| formula | space group | system | theory | result |
|---|---|---|---|---|
| orthorhombic BiAgSBr2 | Cmcm, No. 63 | - | ML-r2SCAN+rVV10 | G-modulus 16.3 GPa |
| monoclinic Bi6Zr4Ba9O22 | C2, No. 5 | (100)-oriented surface | ML-BEEF-vdW, on RPBE's structures | adsorption energy ΔE_ads of CO calculated with the BEEF-vdW functional -0.61 eV |